Predictions of a model fitted to DFT for possibly hypothetical materials (not first-principles results):

formula & space group & functional & bulk modulus B [GPa] \\
\hline
Li₃Cr₆Fe₈Ni₅Pt₆ & P4/mmm & ML-r2SCAN & 142 \\